6H-SiC (0001) covered by Re2P was studied in ML-r2SCAN with HSE06 band edges (remark: this method failed a lab check), where its n-type SBH equals 1.01 eV.
Within ML-r2SCAN with HSE06 band edges, YIn on ZnS(001) (remark: this method failed a lab check) is found to have an n-type SBH of 0.75 eV.
diamond (111) covered by Gd3Si5 was studied in ML-r2SCAN with HSE06 band edges (remark: this method failed a lab check; 4f levels left out), where its n-type SBH equals 4.10 eV.
Within ML-r2SCAN with HSE06 band edges, 3C-SiC (100) covered by Ni2B (remark: this method failed a lab check) is found to have an n-type SBH of 0.64 eV.
Ge (111) covered by ZrB2 was studied in ML-r2SCAN with HSE06 band edges (remark: this method failed a lab check), where its n-type SBH equals 0.55 eV.
ZnS (001) covered by PdZn was studied in ML-r2SCAN with HSE06 band edges (remark: this method failed a lab check), where its n-type SBH equals 1.53 eV.
SiGe (100) covered by V5Si3 was studied in ML-r2SCAN with HSE06 band edges (remark: this method failed a lab check), where its n-type SBH equals 0.68 eV.
AlN (0001) covered by ErPt3 was studied in ML-r2SCAN with HSE06 band edges (remark: this method failed a lab check; 4f levels left out), where its n-type SBH equals 2.90 eV.
ZnSe (001) covered by YGa was studied in ML-r2SCAN with HSE06 band edges (remark: this method failed a lab check), where its n-type SBH equals 0.59 eV.
F-terminated diamond (100) covered by Ti2N was studied in ML-r2SCAN with HSE06 band edges (remark: this method failed a lab check), where its n-type SBH equals 0.73 eV.
AlGaN2 (0001) covered by ScPd3 was studied in ML-r2SCAN with HSE06 band edges (remark: this method failed a lab check), where its n-type SBH equals 2.18 eV.
Within ML-r2SCAN with HSE06 band edges, AlGaSb2 (001) covered by LaIr5 (remark: this method failed a lab check) is found to have an n-type SBH of 0.35 eV.
Within ML-r2SCAN with HSE06 band edges, Ni2B on ZnTe(001) (remark: this method failed a lab check) is found to have an n-type SBH of 1.35 eV.
InGaP2 (110) covered by Ni3Ge was studied in ML-r2SCAN with HSE06 band edges (remark: this method failed a lab check), where its n-type SBH equals 0.80 eV.
Within ML-r2SCAN with HSE06 band edges, AlN (000-1) covered by ZrGe (remark: this method failed a lab check) is found to have an n-type SBH of 2.17 eV.
AlN (10-10) covered by Ni3Sn4 was studied in ML-r2SCAN with HSE06 band edges (remark: this method failed a lab check), where its n-type SBH equals 2.87 eV.